ML estimates for materials that may not exist

When Mg4In4PdPt3 [Pmma] is calculated with ML-DFT (r2SCAN), the bulk modulus is 96 GPa.

When a Pb0.5Ba0.5TiO3/SrZrO3 heterostructure, (001) orientation, at the in-plane lattice constant of PbSnO3 is calculated with an ML model of a dielectric-dependent hybrid with spin–orbit coupling (remark: this method failed a lab check), the conduction band offset ΔEc (positive if lower in Ba0.5Pb0.5TiO3) is 2.05 eV.

We ran ML-r²SCAN+rVV10 on the ZrTe2–1L-PdSe2 interface and found that its work of adhesion W_adh for rigid separation is 0.26 J m⁻².

We ran ML-DFT (r2SCAN) on Li7CaLaAl3H21 [P3] and found that its valence-band hole effective mass is 2.05 m₀.